Output of a DFT surrogate for real and hypothetical materials.

| Formula | Functional | Grain-boundary segregation free energy ΔG_seg [eV] |
|---|---|---|
| Al(Zn) alloy at 500 K | ML-r²SCAN | -0.16 |
| Ta(Bi) alloy at 450 K | ML-r²SCAN | -0.76 |
| Ag(H) alloy at 600 K | ML-r²SCAN | 0.00 |
| Ag(La) alloy at 850 K | ML-r²SCAN | -0.88 |
| Ni(Mg) alloy at 650 K | ML-r²SCAN | -0.56 |
| As in Al at 750 K | ML-r²SCAN | -0.47 |
| Co(Tl) alloy at 750 K | ML-r²SCAN | -0.91 |
| Ta(Cd) alloy at 600 K | ML-r²SCAN | -0.42 |
| Al(Ta) alloy at 550 K | ML-r²SCAN | -0.32 |
| Na in Al at 450 K | ML-r²SCAN | -0.84 |
| Rh(Zn) alloy at 850 K | ML-r²SCAN | -0.24 |
| Tc in Cu at 700 K | ML-r²SCAN | -0.30 |
| Co(K) alloy at 550 K | ML-r²SCAN | -1.88 |
| Mo(Cd) alloy at 600 K | ML-r²SCAN | -1.01 |
| Al(O) alloy at 700 K | ML-r²SCAN | -0.31 |
| Au(Mn) alloy at 500 K | ML-r²SCAN | -0.05 |